1. SrCr3B4O12 in Immm: ML-r2SCAN+U largest sphere-integrated spin magnetic moment 2.34 μ_B
2. Cu3CoZnZr2Ba3 in P21/m: ML-DFT (r2SCAN) largest sphere-integrated spin magnetic moment 1.05 μ_B
3. FeCdI5 in Cmc21: ML-r2SCAN+U+rVV10 largest sphere-integrated spin magnetic moment 3.92 μ_B
4. CuSrAsO5H in Pnma: ML-r2SCAN+U largest sphere-integrated spin magnetic moment 0.70 μ_B
5. ScNiF5 in C2/c: ML-r2SCAN+U largest sphere-integrated spin magnetic moment 1.74 μ_B
6. Mn4Zr4Si7 in I4/mmm: ML-DFT (r2SCAN) largest sphere-integrated spin magnetic moment 2.43 μ_B
7. W4Ir3Ni4Nb in C2/m: ML-DFT (r2SCAN) largest sphere-integrated spin magnetic moment 0.37 μ_B
8. Pt5MnTi2Zr2 in P4/mmm: ML-DFT (r2SCAN) largest sphere-integrated spin magnetic moment 4.03 μ_B